compound & space group & method & effective mass of a hole (m*_h) [m₀] \\
\hline
SrHfTiPbO6 & P-31m, #162 & ML-r2SCAN meta-GGA & 0.9 \\
Sr2NbMoN5 (strontium niobium molybdenum nitride) & Cmc21, #36 & ML-r2SCAN meta-GGA & 2.0 \\
Sc3O2Cl5 & Pnma, #62 & ML-r2SCAN meta-GGA & 2.8 \\
C6H7NO3 & P-1 & ML-r2SCAN+rVV10 & 7 \\
Ag(OH)S & P212121, #19 & ML-r2SCAN meta-GGA & 1.4 \\
potassium triselenide (K2Se3) & Aea2, #41 & ML-r2SCAN+rVV10 & 1.6 \\
InRuF4 (indium ruthenium fluoride) & P-1, #2 & ML-r2SCAN meta-GGA & 2.8 \\
ZnBeSi2N4 & P3, #143 & ML-r2SCAN meta-GGA & 1.7 \\
HoBr2F & P63/mmc, #194 & ML-r2SCAN+rVV10 & 1.3 \\
Si2TeAs2S6 & P-1, #2 & ML-r2SCAN+rVV10 & 1.7 \\
ScNpO4(OH)2 & P-1, #2 & ML-r2SCAN meta-GGA & 3.1 \\
AlInVS4 & Imma & ML-r2SCAN meta-GGA & 4 \\
Ni2CoMoO6 (nickel cobalt molybdenum oxide) & Pc, #7 & ML-r2SCAN+U & 8 \\
C14H14Cl2N4Se4 & P21/c & ML-r2SCAN+rVV10 & 5 \\
Na2BiInS4 (sodium bismuth indium sulfide) & P2/m, #10 & ML-r2SCAN+rVV10 & 0.8 \\
Li2AgI3 (lithium silver iodide) & Cmc21, #36 & ML-r2SCAN+rVV10 & 2.1 \\